Estimates, from a fitted model

TiSn0.06Ge0.94Te6 is associated with an ML-estimated energy gap of 0.16 eV.
Nominal ML-estimated E_g of Na0.7In0.8Sn0.3Se2: 2.10 eV
Similarly, the ML-estimated fundamental band gap of La2SeI2O11 is 4.27 eV.
The ML-estimated atomic volume Ω of Ca0.05Zn2Sr0.95Ge2 (I4/mmm) is of order 20.1 Å³.
material=PdHgBi6, property=ML-estimated phononic thermal conductivity, value=0.77 W m⁻¹ K⁻¹
entry: F-43m Cu1.74Co4.26PS5Cl | ML-estimated bandgap | 1.1 eV
The ML-estimated enthalpy of formation ΔH_f of Os2Pt7Si4 is -0.54 eV atom⁻¹ at ambient temperature.
Chapter 3 focuses on Hf6Rh7Si16, with an ML-estimated average volume per atom of 14.9 Å³.
Note that the room-temperature ML-estimated compression modulus of CTeZr2 is 144 GPa.
The ML-estimated atomic volume of Hg3H4Se3O14 is on the order of 12.70 Å³.
Assume the ML-estimated volume per atom of C2/m Pr3Cd3Rh2 is 23.3 Å³.
Exercise 4. Use the fact that the ML-estimated melting point T_m of DyBi2 is 1475 K.